Surrogate-model predictions

Crystal; Space group; Case; Method; Result
θ-Al2O3; -; 1NN complex of substitutional Ge on the Al site with substitutional Mg on the Al site; ML-HSE06; binding energy for all-neutral constituents 5.61 eV
zinc blende InP; F-43m; O replacing P paired with a vanadium interstitial defect; ML-estimated HSE06 hybrid DFT; E_bind (O_P^1+ + vanadium_i^1+ -> (O_P-vanadium_i)^2+, positive = bound) 0.33 eV
bixbyite In2O3; -; vacancy of O next to interstitial Ni; estimated HSE06; energy gain upon v_O(+1) + Ni_i(0) + e⁻ → v_O–Ni_i(0) 0.74 eV
monoclinic HfO2; -; Ti on Hf's site next to interstitial Fe; ML-HSE06; stabilization energy of the pair in Ti_Hf(-1) + Fe_i(0) → Ti_Hf–Fe_i(-1) 0.41 eV
monoclinic ZrO2; P21/c; extra Li atom between lattice sites with the F interstitial as its nearest neighbour; ML-HSE06; binding energy associated with F_i(0) + Li_i(+1) → F_i–Li_i(+1) 0.43 eV
hexagonal La2O3; -; Mg-on-La substitution with Zn occupying one La site as its nearest neighbour; estimated HSE06; fixed-charge binding energy (q = +1) 0.76 eV
silicon; -; N_Si substitution paired with an extra, interstitial manganese atom; estimated HSE06; energy gain upon N_Si(0) + Mn_i(+1) → N_Si–Mn_i(+1) 1.86 eV
alpha-quartz SiO2; P3221; Sn on Si's site next to interstitial vanadium (V, which isn't a vacancy); ML-HSE; binding energy (positive if they attract) (between neutral defects) 1.91 eV
zinc-blende GaAs; F-43m; Ga substituting for As next to substitutional W on the Ga sublattice; surrogate HSE06; binding energy (positive if they attract) (Ga_As(-1) + W_Ga(+1) → Ga_As–W_Ga(0)) 1.8 eV
HfZrO4; Pc; N on O's site next to interstitial Mn, an ordered alloy; ML-HSE06; Fermi-level-dependent binding energy at the conduction band's bottom -0.03 eV
diamond; -; oxygen interstitial beside nitrogen on the carbon site; ML-estimated HSE06; binding energy (positive if they attract) (N_C(-1) + O_i(0) → N_C–O_i(-1)) 4.77 eV
hexagonal GaN; -; B on Ga's site next to interstitial Cu; surrogate HSE06; binding energy of the pair in charge state +1 0.83 eV
alpha-BeO; -; interstitial Cl next to interstitial F; surrogate HSE06; binding energy of the neutral pair 4.65 eV
beta-Ga2O3; C2/m; one Ta atom in place of a host Ga atom immediately neighbouring F on the O sublattice; ML-predicted HSE06; binding energy (Fermi level at the conduction band's bottom) 0.01 eV
4H-SiC; P63mc; substitutional Cd on the C sublattice next to a Na atom occupying a C site; ML-estimated HSE06; binding energy of the pair in charge state 0 2.47 eV
MgO; Fm-3m; Y on the Mg sublattice and the Sb-on-Mg substitution side by side; estimated HSE06; binding energy of the neutral pair 1.76 eV
diamond-cubic Ge; Fd-3m; one S atom in place of a host Ge atom with one Be atom in place of a host Ge atom as its nearest neighbour; ML-predicted HSE06; binding energy when E_F lies at the valence band's top 1.41 eV
crystalline InGaZnO4, with Ga and Zn ordered in rows; -; S replacing an O atom next to a Zr atom occupying an In site; ML-estimated HSE06; binding energy (Fermi level at the valence band's top) -1.17 eV